Estimates from a network trained on simulations for known or invented materials (not simulated directly).

Be<sub>4</sub>SeO<sub>7</sub> (P6<sub>3</sub>mc)
functional: ML-r2SCAN
bulk modulus B<sub>0</sub>: 207 GPa

Ag11O18 (C2/m)
functional: ML-r²SCAN+U
bulk modulus B<sub>0</sub>: 80 GPa

niobium molybdenum sulfide Nb<sub>3</sub>MoS<sub>6</sub> (P6<sub>3</sub>22)
functional: ML-r²SCAN+D4
bulk modulus B<sub>0</sub>: 111 GPa

Cs<sub>4</sub>GeO<sub>4</sub> (P-1)
functional: ML-r2SCAN
bulk modulus B<sub>0</sub>: 27.5 GPa

Tb<sub>2</sub>Zn<sub>12</sub>Te<sub>3</sub>P<sub>2</sub>S<sub>17</sub> (Pmn2<sub>1</sub>)
functional: ML-r2SCAN
bulk modulus B<sub>0</sub>: 60 GPa

ZrNbZn<sub>17</sub> intermetallic (R3m)
functional: ML-r2SCAN
bulk modulus B<sub>0</sub>: 111 GPa

KIn<sub>3</sub> intermetallic (I-4m2)
functional: ML-r²SCAN+rVV10
bulk modulus B<sub>0</sub>: 29.3 GPa

β-lithium vanadyl phosphate
functional: ML-r²SCAN+U
bulk modulus B<sub>0</sub>: 109 GPa